According to ML-PBEsol, Tb2Ni6MgAl9 (Pmm2) has a phonon-limited resistivity at 300 K of 18 μΩ cm.

According to ML-r2SCAN+U, monoclinic CuGaCrO4 (C2/c) has a shear modulus of 78 GPa.

According to ML-r2SCAN+rVV10, amorphous Si66B34 oxynitride with 44% N (remark: a learned potential made the glass) has a density of 2.4 g/cm³.

According to ML-r2SCAN, V10Ge6B (Imm2) has a plasma frequency of 1.9 eV.

At the ML model of a learned potential level, amorphous As40Te52Se8 shows a density of 5.3 g/cm³.

According to ML-r2SCAN+rVV10, zinc-blende BeTe (110)/cubic MgAl2O4 (100) (remark: this method failed a lab check) has a work of separation of 1.7 J/m².

According to ML-HSE06, InNI3 (C2/m) has a predicted band gap of 2.5 eV.

At the ML-r2SCAN level, amorphous S60Mg40 oxynitride with 39% N (remark: a learned potential made the glass) shows a formation energy of -1.8 eV/atom.

According to ML-r2SCAN, Sc4NiRu3 (I4/mmm) has a shear modulus of 64 GPa.

According to ML-r2SCAN+rVV10, monolayer WSSe (S side down) on Ir(100) has a unrelaxed work of separation of 1.6 J/m².

At the ML-r2SCAN+U+rVV10 level, the (110) surface plane of cubic MnRu2O4 (Fd-3m) shows a surface energy of 1.9 J/m2.

According to ML-HSE06 + spin-orbit coupling, a ZnTe0.5625S0.4375/GaSb0.125As0.875 heterostructure, pseudomorphic on GaAs(110) (remark: this method failed a lab check) has a hole barrier from the first layer into the second of -0.6 eV.

According to ML-r2SCAN, Co2Sb3 (R-3) has a bulk modulus of 102 GPa.

According to ML-PBEsol, monoclinic Y6AsP5 (C2/m) has an energy of formation of -1.7 eV/atom.

At the ML-r2SCAN level, Zr2Sc2Ag5B51 (P-4m2) shows a bulk modulus of 197 GPa.

According to ML-HSE06 + spin-orbit coupling, a GaP0.1875As0.8125/Ge0.34375Si0.65625 heterostructure, pseudomorphic on Si0.96875Sn0.03125(001) (remark: this method failed a lab check) has a hole barrier from the first layer into the second of 0.1 eV.